Surrogate-model predictions (not first-principles results):

When Al2Co2Sn in Immm is calculated with ML-r²SCAN, the formation energy from the elements is -0.13 eV atom⁻¹.
When the (100) surface of CaFeO3 in Pnma is calculated with ML-r²SCAN, the surface energy σ is 1.09 J/m2.
We ran ML-HSE06+SOC on GaAs0.4375P0.4375Sb0.125/Zn0.9375Mg0.0625S0.3125Se0.6875 on GaAs(001) (remark: this method failed a lab check) and found that its conduction-band offset (Zn0.9375Mg0.0625S0.3125Se0.6875 minus GaAs0.4375P0.4375Sb0.125) is -0.09 eV.
When a ZrRh3(100) (Pm-3m) contact to Ag2BaSnS4(010) (I222) is calculated with ML-r2SCAN+rVV10 with HSE06 band edges (remark: this method failed a lab check), the Schottky barrier to the conduction band is 1.02 eV.